| crystal | method | remark | work of separation W_sep without relaxation [J/m^2] |
|---|---|---|---|
| Ti₃Zr–a-HfO₂ interface, with 7 O/nm² at the interface | ML-r2SCAN meta-GGA | a learned potential made the glass | 3.41 |